Estimates for ideal, clean interfaces

Compound  Method  Separation work [J/m^2]
Fd-3m HfMo2(110) on Pnnm NiSb2(110)  surrogate r²SCAN+rVV10  3.76